Surrogate-model predictions

According to ML-predicted HSE06, Cl on Si's site next to Ga on Si's site in 4H-SiC (P63mc) has a binding energy (positive if they attract) (Cl_Si(+2) + Ga_Si(-1) → Cl_Si–Ga_Si(+1)) of 1.08 eV.